Machine-learning estimates, not calculations

* zinc-blende gallium(III) phosphide, beryllium–potassium defect pair (Be_Ga–K_Ga): surrogate HSE E_bind (Fermi level at the conduction band minimum, isolated defects minus complex) -0.33 eV
* bixbyite indium(III) oxide, diffusion of interstitial bismuth, q = +5: ML-predicted HSE migration barrier 1.89 eV
* baddeleyite (zirconium dioxide), barium–magnesium defect pair (Ba_Zr–Mg_Zr): ML-HSE (remark: shallow levels aren't counted) (-4/-2) CTL above the VBM 2.48 eV
* diamond-cubic carbon, diffusion of interstitial tellurium, q = +2: estimated r²SCAN migration barrier 6.14 eV